Estimates from a network trained on simulations for materials that may not exist (not first-principles results).

Within ML-r2SCAN+rVV10 shifted to the HSE06 gap, Tl4GaBr5 in I4/mmm is found to have a birefringence at 589 nm of 0.0127.
Within ML-r2SCAN shifted to the HSE06 gap, Li2Cd2US6 in C2/m is found to have a birefringence at 589 nm of 0.31.
Within ML-r2SCAN shifted to the HSE06 gap, RaH2 in Pnma is found to have a birefringence at 589 nm of 0.0237.
Ca8TeH8Se3 in I4/mmm was studied in ML-r2SCAN shifted to the HSE06 gap, where its birefringence at 589 nm equals 0.0139.
Within ML-r2SCAN+U shifted to the HSE06 gap, BaRaTiF7 in P2_1/c is found to have a birefringence at 589 nm of 0.0164.
La3ScV4Se16 in P-1 was studied in ML-r2SCAN+rVV10 shifted to the HSE06 gap, where its birefringence at 589 nm equals 0.59.
MgGaF5 in P2_12_12_1 was studied in ML-r2SCAN shifted to the HSE06 gap, where its birefringence at 589 nm equals 0.0049.
Within ML-r2SCAN shifted to the HSE06 gap, AgWO4 in P21/c is found to have a birefringence at 589 nm of 1.27.
Within ML-r2SCAN shifted to the HSE06 gap, Na4Al2Si2H9 in P2_1/c is found to have a birefringence at 589 nm of 0.148.
Ba11Ru4O24 in I41/a was studied in ML-r2SCAN shifted to the HSE06 gap, where its birefringence at 589 nm equals 0.28.
Within ML-r2SCAN+rVV10 shifted to the HSE06 gap, B2Se3 in P2_1/c is found to have a birefringence at 589 nm of 0.57.
Rb3CaHg2F9 in P-3m1 was studied in ML-r2SCAN shifted to the HSE06 gap, where its birefringence at 589 nm equals 0.0017.
Within ML-r2SCAN shifted to the HSE06 gap, LiSrN in Pnma is found to have a birefringence at 589 nm of 0.193.
Within ML-r2SCAN+U shifted to the HSE06 gap, MnV3Ga2W3O18 in P21/c is found to have a birefringence at 589 nm of 0.48.
Sc5Mo2O12 in C2 was studied in ML-r2SCAN+U shifted to the HSE06 gap, where its birefringence at 589 nm equals 0.36.
Within ML-r2SCAN+rVV10 shifted to the HSE06 gap, TlGa13Te20 in R3 is found to have a birefringence at 589 nm of 0.087.
Within ML-r2SCAN+rVV10 shifted to the HSE06 gap, B10H8N8Pt in C2/c is found to have a birefringence at 589 nm of 0.36.
Within ML-r2SCAN+rVV10 shifted to the HSE06 gap, C3H10BaNO9P3 in P-1 is found to have a birefringence at 589 nm of 0.031.
C14H15F5O4 in P-1 was studied in ML-r2SCAN+rVV10 shifted to the HSE06 gap, where its birefringence at 589 nm equals 0.230.
Na3SnSi3O9F in C2/m was studied in ML-r2SCAN shifted to the HSE06 gap, where its birefringence at 589 nm equals 0.0159.
Ba2Br3P in R3m was studied in ML-r2SCAN+U+rVV10 shifted to the HSE06 gap, where its birefringence at 589 nm equals 0.079.
Within ML-r2SCAN shifted to the HSE06 gap, CdGaRhO4 in P4122 is found to have a birefringence at 589 nm of 0.0170.
C12H13NO3S in P21 was studied in ML-r2SCAN+rVV10 shifted to the HSE06 gap, where its birefringence at 589 nm equals 0.193.
GaNb3O9 in C2/c was studied in ML-r2SCAN shifted to the HSE06 gap, where its birefringence at 589 nm equals 0.058.